{"formula": "Bi6Ti17O43", "sg": "F-43m", "xc": "ML-hybrid DFT (HSE06)", "predicted E_gap [eV]": 3.56}
{"formula": "RuYbCa₂O₆", "sg": "P2₁/c", "case": "pair of Ca_Ru and Ru_Ca antisite defects, charge: 0", "xc": "ML-DFT (r2SCAN)", "antisite pair formation energy (nearby sites) [eV]": 2.67}